ML-r2SCAN on a learned potential's paths predicts that V migration by the vacancy mechanism in V2Cr13 in P-1 (path: the easiest) has an activation barrier for hopping of 1.48 eV.